Crystal  Symmetry  Theory  α$_s$ (opaque sample) [%]
GaNb$_6$Ca  No. 129  ML-DFT (r2SCAN)  37.0
Mg$_5$AgTe$_6$  No. 12  ML-DFT (r2SCAN)  73.2
Ga$_4$CoMg  No. 189  ML-DFT (r2SCAN)  38.3
Au$_6$RuNi$_5$Zn$_4$Sc$_4$  No. 166  ML-DFT (r2SCAN)  36.7
Cu$_5$InAlZr$_2$  No. 194  ML-DFT (r2SCAN)  44.0
ScLa$_2$Te$_2$Sb$_2$  No. 139  ML-r2SCAN+rVV10  61.6
SmCuAl₃  I4mm  ML-DFT (r2SCAN)  40.2
Sn$_4$ZnPt$_3$Sr$_2$  No. 115  ML-DFT (r2SCAN)  38.6
ZrGa$_6$Ag$_2$  No. 38  ML-DFT (r2SCAN)  28.4
Al2Ga3Sn2  P-1  ML-DFT (r2SCAN)  17.8
La3Ga2  Immm  ML-DFT (r2SCAN)  40.0
Ru$_7$Rh$_2$Ba$_3$  No. 166  ML-DFT (r2SCAN)  34.9
V6MnCo  I4/mmm  ML-DFT (r2SCAN)  36.2
IrAlTi$_2$  No. 221  ML-DFT (r2SCAN)  44.0
Zn$_2$IrBaSb  No. 123  ML-DFT (r2SCAN)  58.7
RhPd$_7$Cr$_{16}$Zn$_8$  No. 123  ML-DFT (r2SCAN)  42.6